ML estimates (not first-principles results):

ZnNiO3 in R-3; ML-r2SCAN+U; ε_∞ 9.2